# ML estimates for possibly hypothetical materials (not first-principles results)

Within ML-r2SCAN+rVV10, NaSrSb (P6$_{3}$/mmc) (at 300 K) is found to have a percent of lattice heat conduction due to interband phonon tunneling of 5.1.